# Surrogate-model predictions

- praseodymium indate (space group Pnma, orthorhombic): ML-DD-r²SCANH with spin-orbit coupling (remark: 4f levels left out) estimated energy gap 5.09 eV
- Ag6Bi3Si (space group R-3m, rhombohedral): ML-HSE estimated energy gap 0.00 eV
- Sr2Pd3AlSn4 (space group R-3m): ML-HSE estimated energy gap 0.00 eV
- C31Si33 (space group Pm, monoclinic): ML-DD-r²SCANH estimated energy gap 2.40 eV
- Br6CuHgNa2 (space group C2/m, monoclinic): ML-HSE estimated energy gap 2.29 eV
- rubidium dimolybdate (space group P-1, triclinic): ML-HSE estimated energy gap 5.19 eV
- O4SbY (space group R3m, rhombohedral): ML-HSE estimated energy gap 3.81 eV
- B6NaSi (space group Imma, orthorhombic): ML-HSE estimated energy gap 2.69 eV
- Cu2F6Hg (space group Pnnm, orthorhombic): ML-HSE estimated energy gap 4.10 eV
- Rb2Na2P4O12·2H2O (space group P-1, triclinic): ML-HSE estimated energy gap 7.19 eV
- Co2O8P2 (space group Imm2, orthorhombic): ML-DD-RSH-CAM estimated energy gap 4.71 eV
- C4ScTaW2 (space group Pmmn, orthorhombic): ML-HSE estimated energy gap 0.00 eV
- MnGaCr2Te6 (space group R3): ML-HSE estimated energy gap 0.00 eV
- KZnSeF (space group P63mc): ML-HSE estimated energy gap 3.17 eV
- barium platinate (space group P63cm, hexagonal): ML-HSE estimated energy gap 3.70 eV
- AgF6IrRb (space group P-4, tetragonal): ML-HSE estimated energy gap 2.04 eV
- V2Pt3Se2S6 (space group C2/m): ML-DD-RSH-CAM with spin-orbit coupling estimated energy gap 1.18 eV
- AlIrLa3Te7 (space group P63, hexagonal): ML-HSE estimated energy gap 0.09 eV
- ordered NiSe0.5S0.5 (space group Cmm2, orthorhombic): ML-HSE estimated energy gap 0.00 eV
- CdCs2O2 (space group I4/mmm, tetragonal): ML-G0W0 with spin-orbit coupling estimated energy gap 3.93 eV
- BaCuSe3Y (space group R-3, rhombohedral): ML-GW (G₀W₀@HSE06) estimated energy gap 2.25 eV
- P2S6TlY (space group P-1, triclinic): ML-HSE estimated energy gap 3.02 eV
- CoO12Ta6 (space group R-3, rhombohedral): ML-HSE estimated energy gap 0.15 eV
- As2Cs4O7 (space group I-42d, tetragonal): ML-HSE estimated energy gap 5.37 eV
- Co4Ga6O18Se8Zn11 (space group P3m1, trigonal): ML-HSE estimated energy gap 1.25 eV
- GaRb2Sn4Th (space group Cc, monoclinic): ML-HSE estimated energy gap 0.68 eV
- As5Ba4HfKTe2Y2 (space group R3c, rhombohedral): ML-HSE estimated energy gap 1.12 eV
- C16H11BrN2O3 (space group P-1, triclinic): ML-HSE estimated energy gap 3.00 eV
- LiErTa6P4O27 (space group R3): ML-HSE (remark: 4f levels left out) estimated energy gap 5.02 eV
- Ca2OS (space group P63/mmc, hexagonal): ML-evGW0 estimated energy gap 5.12 eV
- ordered Hg0.25Cd0.75S (space group P-43m, cubic): ML-G0W0 with spin-orbit coupling estimated energy gap 1.78 eV
- BeSnTe4Tl2 (space group I-42m, tetragonal): ML-HSE estimated energy gap 0.66 eV